Machine-learning estimates, not calculations

Compound; Theory; Remark; Work of separation [J/m^2]
film of Ru₂B₃ (10-12) on beryllium (0001); surrogate r²SCAN+rVV10; -; 3.75
film of cadmium (0001) on V₃Sb (111); surrogate r²SCAN+rVV10; -; 2.21
film of titanium cobalt antimonide (110) on scandium aluminate (100); surrogate r²SCAN+rVV10; -; 1.37
film of scandium monogermanide (001) on Sb₂Te (0001); surrogate r²SCAN+rVV10; -; 0.83
film of lead chloride (001) on lead selenide (111); surrogate r²SCAN+rVV10; -; 0.34
CuAu (101) deposited on thorium dioxide (111); surrogate r²SCAN+rVV10; this method failed a lab check: a work of adhesion's change between two substrates; 0.78
film of hafnium (0001) on lead sesquioxide (100); surrogate r²SCAN+rVV10; this method failed a lab check: work of separation; 4.42
Fm-3m YH2(111) on Pm-3m TiTc(111); surrogate r²SCAN+rVV10; -; 2.4
film of technetium (10-10) on barium tungstate (001); surrogate r²SCAN+rVV10; this method failed a lab check: work of separation; 1.08
film of chromia (01-12) on zinc germanium nitride (010); surrogate r²SCAN+rVV10; -; 3.02
R-3m RbLaO2(0001) on F-43m BN(110); surrogate r²SCAN+rVV10; -; 0.46
Pm-3m YPt3(100) on Ibam SiSe2(110); surrogate r²SCAN+rVV10; this method failed a lab check: work of separation; 0.99